Task: estimate the ML-HSE06 result for RaSr₂PbTe₄ (114) (space group Pmmm) (from the bulk band edges).
Answer: ionization energy 4.8 eV